# Machine-learning estimates for possibly hypothetical materials (not simulated directly)

The point defect Pt_Al in chalcopyrite LiAlTe2 (under the most favorable growth conditions for the defect) was studied in ML-r2SCAN+rVV10 with HSE06 band edges (remark: further charges may be stable), where its formation energy with Fermi level at valence band top (charge 0) equals 2.11 eV.
Within ML-r2SCAN+rVV10 with HSE06 band edges, the point defect F_Cu in LuCuS2 (lutetium copper sulfide) (space group Pnma) (under the most favorable growth conditions for the defect) (remark: further charges may be stable) is found to have a formation energy with Fermi level at valence band top (charge 0) of 1.77 eV.
Within ML-r2SCAN with HSE06 band edges, the point defect V_As in MgGeAsP (space group Cc) (under the most favorable growth conditions for the defect) (remark: further charges may be stable) is found to have a formation energy with Fermi level at valence band top (charge 0) of 2.25 eV.
The point defect V_Na in NaSbP2S6 (space group P2_1) (under the most favorable growth conditions for the defect) was studied in ML-r2SCAN+rVV10 with HSE06 band edges (remark: further charges may be stable), where its formation energy with Fermi level at valence band top (charge 0) equals 1.08 eV.
Within ML-r2SCAN with HSE06 band edges, the point defect O_As in BAs (space group F-43m) (under the most favorable growth conditions for the defect) (remark: further charges may be stable) is found to have a formation energy with Fermi level at valence band top (charge 0) of 4.78 eV.
Within ML-r2SCAN+rVV10 with HSE06 band edges, the point defect V_Rb in ordered Rb2AgSb0.5P0.5 (space group Amm2) (under the most favorable growth conditions for the defect) (remark: further charges may be stable) is found to have a formation energy with Fermi level at valence band top (charge 0) of 1.29 eV.
Within ML-r2SCAN with HSE06 band edges, the point defect Tb_Sc in CsScMo2O8 (cesium scandium molybdenum oxide) (space group P-3m1) (under the most favorable growth conditions for the defect) (remark: further charges may be stable) is found to have a formation energy with Fermi level at valence band top (charge 0) of 0.31 eV.
Ga on Ge's site in HfGe2O6 (space group C2/c) (in the growth that favours it most) was studied in ML-r2SCAN with HSE06 band edges (remark: further charges may be stable), where its formation energy with Fermi level at valence band top (charge 0) equals 1.85 eV.
The point defect Fe_As in NaPaAs2 (sodium protactinium arsenide) (space group R-3m) (under the most favorable growth conditions for the defect) was studied in ML-r2SCAN+rVV10 with HSE06 band edges (remark: further charges may be stable), where its formation energy with Fermi level at valence band top (charge 0) equals 1.68 eV.
Within ML-r2SCAN with HSE06 band edges, the point defect Ca_Tb in TbSF (space group P4/nmm) (under the most favorable growth conditions for the defect) (remark: further charges may be stable) is found to have a formation energy with Fermi level at valence band top (charge 0) of 1.27 eV.
Within ML-r2SCAN+rVV10 with HSE06 band edges, the point defect Be_W in W2OS3 (space group Pm) (under the most favorable growth conditions for the defect) (remark: further charges may be stable) is found to have a formation energy with Fermi level at valence band top (charge 0) of 3.35 eV.
Within ML-r2SCAN with HSE06 band edges, the point defect Ga_i in wolframite-type GaNbO4 (under the most favorable growth conditions for the defect) (remark: further charges may be stable) is found to have a formation energy with Fermi level at valence band top (charge 0) of 3.23 eV.